Machine-learning estimates, not calculations

{"formula": "Pnma PdGe(011) on C2/m AlNbO4(20-1)", "xc": "surrogate r2SCAN+rVV10", "remark": "this method failed a lab check: work of separation", "work of separation [J/m²]": 0.49}
{"formula": "film of Imma Ca3GeO(121) on Cmce BaB2Se6(001)", "xc": "surrogate r2SCAN+rVV10", "work of separation [J/m²]": 0.91}
{"formula": "film of F-43m GaAs(110) on Fddd InOF(100)", "xc": "surrogate r2SCAN+rVV10", "work of separation [J/m²]": 1.07}
{"formula": "film of Pm-3m NbIr3(100) on Pm-3m Ni3Si(100)", "xc": "surrogate r2SCAN+rVV10", "work of separation [J/m²]": 5.51}
{"formula": "film of Fm-3m LiF(100) on I-42m Ag2ZnSnS4(001)", "xc": "surrogate r2SCAN+rVV10", "work of separation [J/m²]": 0.31}
{"formula": "film of I-43m Pd16S7(110) on Fm-3m PbTe(110)", "xc": "surrogate r2SCAN+rVV10", "remark": "this method failed a lab check: work of separation", "work of separation [J/m²]": 1.58}
{"formula": "film of P6_3/mmc SrAgP(0001) on F-43m AlP(111)A", "xc": "surrogate r2SCAN+rVV10", "work of separation [J/m²]": 1.22}
{"formula": "film of P6_3/mmc Ti(10-10) on P-1 HfZrO4(110) [baddeleyite (110)]", "xc": "surrogate r2SCAN+rVV10", "remark": "this method failed a lab check: work of separation", "work of separation [J/m²]": 2.77}
{"formula": "film of P6_3/mmc Hf(10-10) on R-3m As(0001)", "xc": "surrogate r2SCAN+rVV10", "work of separation [J/m²]": 2.85}
{"formula": "Fm-3m Pt(100) on Fm-3m LaH2(111)", "xc": "surrogate r2SCAN+rVV10", "work of separation [J/m²]": 4.07}
{"formula": "film of P4/mbm Hf3Si2(110) on P6_3/mmc Sm(0001)", "xc": "surrogate r2SCAN+rVV10", "work of separation [J/m²]": 3.16}
{"formula": "film of Pm-3n V3Si(100) on Fm-3m Pd(100)", "xc": "surrogate r2SCAN+rVV10", "work of separation [J/m²]": 4.72}